formula	space group	system	method	remark	result
AuZn(110) (Pm-3m)/YF3(010) (Pnma) interface	-	-	ML-r2SCAN+rVV10	this method failed a lab check	work of separation W_sep 0.4 J/m2
amorphous SiO2/HfO2 interface modified by an oxide layer of 50 at.% Nb and 50 at.% Yb on a cation basis	-	-	ML-r2SCAN	a learned potential made the glass; this method failed a lab check; the HfO2 is largely crystalline	threshold voltage shift ΔVth -0.08 V
Cu2MgSiTe4	I-42m	temperature: 300	ML-r2SCAN	-	directionally averaged lattice thermal conductivity κl at 300 K for a monoisotopic composition (Peierls–Boltzmann equation, r2SCAN) 6 W m⁻¹ K⁻¹
CuBi3	Pmna	-	ML-r2SCAN+rVV10	-	G 12 GPa